{"compound": "non-crystalline Ga0.29P0.19Te0.17Se0.35", "method": "ML-hybrid DFT (HSE06)", "remark": "a learned potential made the glass", "predicted gap without tail states [eV]": 2.04}
{"compound": "non-crystalline TaSiOxNy (Ta:Si = 57:43, O:N = 92:8)", "method": "ML-hybrid DFT (HSE06)", "remark": "a learned potential made the glass", "predicted gap with tail states [eV]": 4.14}
{"compound": "non-crystalline SiScOxNy (Si:Sc = 92:8, O:N = 88:12)", "method": "ML-DFT (r2SCAN)", "remark": "a learned potential made the glass", "predicted gap with tail states [eV]": 3.75}
{"compound": "amorphous Si48La24Al18Y10 oxide", "method": "ML-hybrid DFT (HSE06)", "remark": "a learned potential made the glass", "predicted gap with tail states [eV]": 5.73}
{"compound": "non-crystalline Si0.55Ti0.45O2", "method": "ML-hybrid DFT (HSE06)", "remark": "a learned potential made the glass", "predicted gap with tail states [eV]": 4.53}
{"compound": "non-crystalline TaMgOxNy (Ta:Mg = 82:18, O:N = 95:5)", "method": "ML-DFT (r2SCAN)", "remark": "a learned potential made the glass", "predicted gap with tail states [eV]": 3.30}
{"compound": "non-crystalline Si0.05As0.07Se0.07S0.81", "method": "ML-hybrid DFT (HSE06)", "remark": "a learned potential made the glass", "predicted gap without tail states [eV]": 3.05}
{"compound": "non-crystalline Ga0.39Ge0.27Se0.04S0.3", "method": "ML-r2SCAN+D3", "remark": "a learned potential made the glass", "predicted gap without tail states [eV]": 1.69}
{"compound": "amorphous Sb17As7Te66Se10", "method": "ML-r2SCAN+D3", "remark": "a learned potential made the glass", "predicted gap without tail states [eV]": 0.91}
{"compound": "amorphous Al39Si35La26 oxide", "method": "ML-DFT (r2SCAN)", "remark": "a learned potential made the glass", "predicted gap with tail states [eV]": 4.35}
{"compound": "non-crystalline GeMgOxNy (Ge:Mg = 80:20, O:N = 78:22)", "method": "ML-hybrid DFT (HSE06)", "remark": "a learned potential made the glass", "predicted gap with tail states [eV]": 3.64}
{"compound": "non-crystalline Ga0.19Ge0.08Se0.73", "method": "ML-r2SCAN+D3", "remark": "a learned potential made the glass", "predicted gap without tail states [eV]": 1.46}
{"compound": "non-crystalline Ga0.02Ge0.19Se0.79", "method": "ML-hybrid DFT (HSE06)", "remark": "a learned potential made the glass", "predicted gap without tail states [eV]": 2.32}
{"compound": "non-crystalline As0.64Te0.16Se0.14Cl0.06", "method": "ML-r2SCAN+D3", "remark": "a learned potential made the glass", "predicted gap without tail states [eV]": 1.29}
{"compound": "non-crystalline SiLaOxNy (Si:La = 50:50, O:N = 92:8)", "method": "ML-DFT (r2SCAN)", "remark": "a learned potential made the glass", "predicted gap with tail states [eV]": 3.91}
{"compound": "non-crystalline Si0.44La0.34Ta0.17Al0.05O1.89", "method": "ML-DFT (r2SCAN)", "remark": "a learned potential made the glass", "predicted gap with tail states [eV]": 4.26}
{"compound": "non-crystalline Si0.06Te0.94", "method": "ML-r2SCAN+D3", "remark": "a learned potential made the glass", "predicted gap without tail states [eV]": 0.88}
{"compound": "amorphous Si64Sr36 oxynitride with 29% N", "method": "ML-DFT (r2SCAN)", "remark": "a learned potential made the glass", "predicted gap with tail states [eV]": 3.32}
{"compound": "amorphous Si88Sr12 oxynitride with 26% N", "method": "ML-hybrid DFT (HSE06)", "remark": "a learned potential made the glass", "predicted gap with tail states [eV]": 4.49}
{"compound": "amorphous Si82Ta18 oxynitride with 14% N", "method": "ML-hybrid DFT (HSE06)", "remark": "a learned potential made the glass", "predicted gap with tail states [eV]": 3.80}
{"compound": "amorphous Mg83La17 oxide", "method": "ML-DFT (r2SCAN)", "remark": "a learned potential made the glass", "predicted gap with tail states [eV]": 3.48}
{"compound": "amorphous As77La14Sc9 oxynitride with 39% N", "method": "ML-hybrid DFT (HSE06)", "remark": "a learned potential made the glass", "predicted gap with tail states [eV]": 3.42}
{"compound": "non-crystalline SiAlOxNy (Si:Al = 64:36, O:N = 72:28)", "method": "ML-DFT (r2SCAN)", "remark": "a learned potential made the glass", "predicted gap with tail states [eV]": 3.73}
{"compound": "amorphous Si47La42Mg11 oxynitride with 37% N", "method": "ML-hybrid DFT (HSE06)", "remark": "a learned potential made the glass", "predicted gap with tail states [eV]": 3.99}